Fm-3m Co2FeGa (111)/F-43m InAs (110) by ML-r2SCAN+rVV10 => shortest distance across 2.3 Å
Fm-3m TiN (100)/P21/c HfO2 (10-1) by ML-r2SCAN+rVV10 => shortest distance across 2.0 Å
Fm-3m Rh (111)/Pnma GeSe (100) by ML-r2SCAN+rVV10 => shortest distance across 2.4 Å
Fm-3m NiSi2 (111)/Pnna GeAsSe (001) by ML-r2SCAN+rVV10 => shortest distance across 2.6 Å
P-3m1 Nd2O2Se (01-11)/F-43m SiC (110) by ML-r2SCAN+rVV10 => shortest distance across 1.7 Å
P4/mbm RbAlF4 (001)/R-3m LiRhO2 (10-14), fit 2 by ML-r2SCAN+rVV10 => shortest distance across 2.7 Å
P63/mmc Ti3Al (10-10)/I-42d CuInSe2 (110), fit 2 by ML-r2SCAN+rVV10 => shortest distance across 2.4 Å
Cmcm ZrGe2 (010)/Fd-3m Bi2Sn2O7 (110) by ML-r2SCAN+rVV10 => shortest distance across 2.0 Å
P6/mmm YB2 (11-20)/I-42m Cu2CdSiTe4 (001) by ML-r2SCAN+rVV10 => shortest distance across 2.0 Å
Pm-3m TmTl (111)/C2/m AlNbO4 (110) by ML-r2SCAN+rVV10 => shortest distance across 2.1 Å
F-43m AlP (110)/Pm-3m RbCaF3 (110) by ML-r2SCAN+rVV10 => shortest distance across 1.8 Å
Pm-3m YPd3 (100)/Im-3m Fe (100) by ML-r2SCAN+rVV10 => shortest distance across 2.5 Å
I4/mmm Rb2HgO2 (101)/R-3m Bi2Te3 (0001) by ML-r2SCAN+rVV10 => shortest distance across 3.6 Å
Pm-3m MgPd (110)/I-42d SiO2 (110) by ML-r2SCAN+rVV10 => shortest distance across 1.9 Å
Fm-3m Cs2TeCl6 (111)/Fm-3m PbF2 (111) by ML-r2SCAN+rVV10 => shortest distance across 3.1 Å
Pnnm PtGe2 (110)/Pm-3n V3Sn (100) by ML-r2SCAN+rVV10 => shortest distance across 2.4 Å